1. monoclinic Mg5BeS6 (space group C2/m), (131) surface plane: ML-r²SCAN+rVV10 surface energy 0.60 J/m^2
2. orthorhombic Pd3Au (space group Imm2), (110) surface plane: ML-DFT-r2SCAN surface energy 1.51 J/m^2
3. monoclinic BaZnSe2 (space group C2/c), (110) surface plane: ML-r²SCAN+rVV10 surface energy 0.51 J/m^2
4. tetragonal K2Mn6O7 (space group P4_2/mnm), (111) surface plane: ML-DFT-r2SCAN surface energy 0.83 J/m^2